Task: estimate the ML-DFT (r2SCAN) result for P₂W₂Zn (space group Pnnm).
Answer: C_abs/V of a small sphere in water (700–1350 nm) 3.8 μm²/μm³